{"compound": "Zn3MnS4", "space_group": "P-43m", "method": "ML-r2SCAN+rVV10 shifted to the HSE06 gap", "α at 589 nm (direct transitions only) [per μm]": 0}